Machine-learning estimates, not calculations

Ni3Sn4(20-1) covered by FeNi(100) was studied in ML-predicted r2SCAN+rVV10, where its work of separation equals 3.1 J/m².
Within ML-predicted r2SCAN+rVV10, CuPd(110) on top of PbO(001) (remark: this method failed a lab check: a work of adhesion's change between two substrates) is found to have a work of separation of 1.1 J/m².
Within ML-predicted r2SCAN+rVV10, W5Si3(110) covered by YZn(100) is found to have a work of separation of 3.5 J/m².
SrCO3(100) covered by LiPd(0001) was studied in ML-predicted r2SCAN+rVV10 (remark: this method failed a lab check: work of separation), where its work of separation equals 0.9 J/m².
Pd3Te2(110) covered by Cu3Al(001) was studied in ML-predicted r2SCAN+rVV10, where its work of separation equals 2.4 J/m².
Within ML-predicted r2SCAN+rVV10, Co2FeAl(100) covered by β-W(100) is found to have a work of separation of 5 J/m².
Within ML-predicted r2SCAN+rVV10, Ge(100) covered by BaNb7O9(001) (remark: this method failed a lab check: work of separation) is found to have a work of separation of 1.4 J/m².
ScPtSb(100) covered by CaPtO3(011) was studied in ML-predicted r2SCAN+rVV10, where its work of separation equals 2.3 J/m².
Within ML-predicted r2SCAN+rVV10, V3Sb(100) covered by Pd(100) is found to have a work of separation of 4.4 J/m².
BaNb4O6(001) covered by TbHg(100) was studied in ML-predicted r2SCAN+rVV10, where its work of separation equals 2.3 J/m².
Within ML-predicted r2SCAN+rVV10, HfSiS(001) covered by CuSe2(010) is found to have a work of separation of 0.3 J/m².
Within ML-predicted r2SCAN+rVV10, TaNi2(112) covered by Cr(110) is found to have a work of separation of 4.5 J/m².